ML-r²SCAN predicts that CeIrGe3 (P-6m2) has a formation enthalpy of -0.7 eV per atom.

ML-r²SCAN predicts that a crystalline MoTiN2 gate on a-ZrO2, interfacial oxygen 4.5 nm⁻² (remark: a learned potential made the glass; this method failed a lab check) has an EWF of 5.0 eV.